Surrogate-model predictions

Crystal & Symmetry & Case & Theory & Migration barrier [eV] \\
\hline
polar orthorhombic hafnium dioxide & Pca21, orthorhombic & Fe(i) migration, q = 0 & surrogate r2SCAN & 1.52 \\